Q: What does ML-DFT-r2SCAN give for MoRu on a-Al2O3, with 7 O/nm² at the interface (remark: a learned potential made the glass; this method failed a lab check)?
A: The effective gate work function φm,eff is 5.25 eV.

Task: estimate the ML-DFT-r2SCAN result for BaNi on a-HfO2 (remark: a learned potential made the glass; this method failed a lab check).
Answer: effective gate work function φm,eff 3.30 eV

Q: What does ML-DFT-r2SCAN give for Ir3Si on a-Al2O3 (remark: a learned potential made the glass; this method failed a lab check)?
A: The effective gate work function φm,eff is 4.85 eV.

Q: What does ML-DFT-r2SCAN give for Mo3Sn on a-Al2O3, with 7 O/nm² at the interface (remark: a learned potential made the glass; this method failed a lab check)?
A: The effective gate work function φm,eff is 4.99 eV.